Properties predicted by machine learning (not first-principles results)

non-crystalline germanium-antimony-selenium (53 at.% Ge, 18 at.% Sb and 29 at.% Se) by ML-r²SCAN with HSE06's shift (remark: a learned potential made the glass; this method failed a lab check) -> predicted Tauc bandgap E_g 0.41 eV
amorphous La37Pt35Zr18Hf10 oxide by ML-r²SCAN with HSE06's shift (remark: a learned potential made the glass; this method failed a lab check) -> predicted Tauc bandgap E_g 4.04 eV
amorphous Ge13P6Se81 by ML-r²SCAN with HSE06's shift (remark: a learned potential made the glass; this method failed a lab check) -> predicted Tauc bandgap E_g 1.64 eV
amorphous Ga48Sb12Se40 by ML-r²SCAN with HSE06's shift (remark: a learned potential made the glass; this method failed a lab check) -> predicted Tauc bandgap E_g 0.99 eV
amorphous Zr44Hf38Mg18 oxide by ML-r²SCAN with HSE06's shift (remark: a learned potential made the glass; this method failed a lab check) -> predicted Tauc bandgap E_g 5.29 eV
amorphous Zr87Ge7Al6 oxide by ML-r²SCAN with HSE06's shift (remark: a learned potential made the glass; this method failed a lab check) -> predicted Tauc bandgap E_g 5.12 eV
non-crystalline Hf-Si-Ta-O (cation ratio Hf:Si:Ta = 43:32:25) by ML-r²SCAN with HSE06's shift (remark: a learned potential made the glass; this method failed a lab check) -> predicted Tauc bandgap E_g 5.14 eV
non-crystalline silicon-tellurium-selenium (5 at.% Si, 39 at.% Te and 56 at.% Se) by ML-r²SCAN with HSE06's shift (remark: a learned potential made the glass; this method failed a lab check) -> predicted Tauc bandgap E_g 0.83 eV
non-crystalline Bi-Al-Ge-O (cation ratio Bi:Al:Ge = 47:37:16) by ML-r²SCAN with HSE06's shift (remark: a learned potential made the glass; this method failed a lab check) -> predicted Tauc bandgap E_g 3.74 eV
amorphous Zr54Hf39Ti7 oxide by ML-r²SCAN with HSE06's shift (remark: a learned potential made the glass; this method failed a lab check) -> predicted Tauc bandgap E_g 4.62 eV
non-crystalline aluminum-germanium-arsenic-selenium (24 at.% Al, 29 at.% Ge, 6 at.% As and 41 at.% Se) by ML-r²SCAN with HSE06's shift (remark: a learned potential made the glass; this method failed a lab check) -> predicted Tauc bandgap E_g 1.37 eV
non-crystalline Pb-doped Al2O3 (23 cation % Pb) by ML-r²SCAN with HSE06's shift (remark: a learned potential made the glass; this method failed a lab check) -> predicted Tauc bandgap E_g 3.98 eV
non-crystalline germanium-antimony-tellurium-selenium (9 at.% Ge, 25 at.% Sb, 32 at.% Te and 34 at.% Se) by ML-r²SCAN with HSE06's shift (remark: a learned potential made the glass; this method failed a lab check) -> predicted Tauc bandgap E_g 0.96 eV
non-crystalline germanium-antimony-sulfur (22 at.% Ge, 28 at.% Sb and 50 at.% S) by ML-r²SCAN with HSE06's shift (remark: a learned potential made the glass; this method failed a lab check) -> predicted Tauc bandgap E_g 1.03 eV
non-crystalline germanium-antimony-selenium (15 at.% Ge, 25 at.% Sb and 60 at.% Se) by ML-r²SCAN with HSE06's shift (remark: a learned potential made the glass; this method failed a lab check) -> predicted Tauc bandgap E_g 1.44 eV
non-crystalline Al/Zr-doped SiO2 (13 cation % Al and 9 cation % Zr) by ML-r²SCAN with HSE06's shift (remark: a learned potential made the glass; this method failed a lab check) -> predicted Tauc bandgap E_g 6.00 eV